# ML estimates

Calculations on a neutral Cu vacancy defect in Mg4NbCu4MoO10 (R3m, No. 160) (Cu-rich) with ML-r2SCAN meta-GGA yield a formation energy of -0.2 eV.